Neural-network predictions for real and hypothetical materials (not first-principles results)

Calculations on Cu20Fe2O13 (C2) with ML-r²SCAN+U yield a m_e* of 2.58 m₀.